Machine-learning estimates, not calculations

Zr9S2 (001) (I4_1/amd) on a Lu2O3 (100) (Ia-3) substrate; ML-predicted r2SCAN+rVV10 (remark: this method failed a lab check: work of separation); work of separation: 2.32 J/m²
Cu2CdGeTe4 (110) (I-42m) on a BaMoO4 (101) (I4_1/a) substrate; ML-predicted r2SCAN+rVV10; work of separation: 0.36 J/m²
Au2O3 (010) (Fdd2) on a SnWO4 (010) (Pnna) substrate; ML-predicted r2SCAN+rVV10; work of separation: 1.14 J/m²
Nb2AlC (0001) (P6_3/mmc) on a Sn (100) (I4_1/amd) substrate; ML-predicted r2SCAN+rVV10; work of separation: 3.35 J/m²
TbHg (100) (Pm-3m) on a ZrTe (10-10) (P-6m2) substrate; ML-predicted r2SCAN+rVV10; work of separation: 1.83 J/m²
P-6m2 TaN(10-10) on Pm-3m ZrIr3(111); ML-predicted r2SCAN+rVV10; work of separation: 2.65 J/m²
LaRh (111) (Cmcm) on a ThSe (100) (Fm-3m) substrate; ML-predicted r2SCAN+rVV10; work of separation: 1.56 J/m²
Ni3Si (110) (Pm-3m) on a KLaTe2 (11-20) (R-3m) substrate; ML-predicted r2SCAN+rVV10 (remark: this method failed a lab check: work of separation); work of separation: 1.97 J/m²
I41md NbAs(001) on Fd-3m LaRh2(100); ML-predicted r2SCAN+rVV10; work of separation: 3.83 J/m²
Li (100) (Im-3m) on an AlF3 (10-14) (R-3c) substrate; ML-predicted r2SCAN+rVV10 (remark: this method failed a lab check: work of separation); work of separation: 1.18 J/m²
InS (100) (Pnnm) on a BaO2 (001) (I4/mmm) substrate; ML-predicted r2SCAN+rVV10; work of separation: 0.33 J/m²
LaMg3 (110) (Fm-3m) on a Cr (110) (Im-3m) substrate; ML-predicted r2SCAN+rVV10; work of separation: 2.7 J/m²
Pm-3m SrHg(110) on P-6m2 NbN(10-12); ML-predicted r2SCAN+rVV10; work of separation: 2.74 J/m²
Fm-3m Pd(111) on P-43m Cu3VS4(100); ML-predicted r2SCAN+rVV10 (remark: this method failed a lab check: work of separation); work of separation: 1.58 J/m²
Pnma Ru4Si3(001) on P4/mmm MnPt(001); ML-predicted r2SCAN+rVV10; work of separation: 3.86 J/m²
Im-3m V(110) on P42/m PdS(101); ML-predicted r2SCAN+rVV10 (remark: this method failed a lab check: work of separation); work of separation: 3.76 J/m²
Ti3Al (0001) (P6_3/mmc) on a Li (110) (Im-3m) substrate; ML-predicted r2SCAN+rVV10; work of separation: 1.98 J/m²
NbAs2 (001) (C2/m) on a MoO2 (010) (P2_1/c) substrate; ML-predicted r2SCAN+rVV10; work of separation: 2 J/m²
Hf3Si2 (100) (P4/mbm) on an ErAs (100) (Fm-3m) substrate; ML-predicted r2SCAN+rVV10; work of separation: 2.07 J/m²
Pd7Se4 (010) (P2_12_12) on a SrMg2As2 (10-11) (P-3m1) substrate; ML-predicted r2SCAN+rVV10 (remark: this method failed a lab check: work of separation); work of separation: 1.55 J/m²
Mo3Si (100) (Pm-3n) on a Ca2Si (001) (Pnma) substrate; ML-predicted r2SCAN+rVV10 (remark: this method failed a lab check: work of separation); work of separation: 2.32 J/m²
Mg (0001) on a CaTiO3 (100) (orthorhombic perovskite type) substrate; ML-predicted r2SCAN+rVV10 (remark: this method failed a lab check: a work of adhesion's change between two substrates); work of separation: 0.92 J/m²
P-3m1 TiS2(0001) on P-31m CaSb2O6(11-20); ML-predicted r2SCAN+rVV10; work of separation: 0.29 J/m²
Mo2N (101) (I4_1/amd) on a Ti3Ge (110) (I-4) substrate; ML-predicted r2SCAN+rVV10; work of separation: 4.37 J/m²
Hf5Ge3 (10-10) (P6_3/mcm) on a Si (110) (Fd-3m) substrate; ML-predicted r2SCAN+rVV10 (remark: this method failed a lab check: work of separation); work of separation: 3.58 J/m²
NbAu2 (10-10) (P6/mmm) on an Ag2BaGeS4 (110) (I-42m) substrate; ML-predicted r2SCAN+rVV10 (remark: this method failed a lab check: work of separation); work of separation: 2.19 J/m²
FeCo (110) (Pm-3m) on a Co2MnSi (110) (Fm-3m) substrate; ML-predicted r2SCAN+rVV10; work of separation: 5.16 J/m²
Pnma GeSe(001) on F-43m HoNiSb(110); ML-predicted r2SCAN+rVV10; work of separation: 1.17 J/m²
Pr2O3 (110) (Ia-3) on an AlAs (110) (F-43m) substrate; ML-predicted r2SCAN+rVV10; work of separation: 1.84 J/m²
Pm-3m YbHg(110) on C2/m Ta2Te3(20-1); ML-predicted r2SCAN+rVV10; work of separation: 1.27 J/m²
LuMg (100) (Pm-3m) on a RbLuSe2 (10-14) (R-3m) substrate; ML-predicted r2SCAN+rVV10 (remark: this method failed a lab check: work of separation); work of separation: 0.89 J/m²
CuI (11-20) (P6_3mc) on a HoAuSn (110) (F-43m) substrate; ML-predicted r2SCAN+rVV10; work of separation: 1.02 J/m²